Estimates, from a fitted model

Table. ML-estimated melting point [kelvin].
Mg$_{4}$Ta$_{2}$CrPbO$_{13}$, 1590
cubic Cs$_{3}$HoBr$_{6}$ (Fm$\bar{3}$m, #225), 1100
CaPb, 1266
RbBa3H7, 1015
Nb$_{3}$PdCl$_{4}$F$_{25}$, 368
B$_{2}$Sn, 1383
Y3PSe3, 2060
monoclinic Zr$_{2}$Ru$_{3}$La$_{4}$ (C2/c, #15), 1255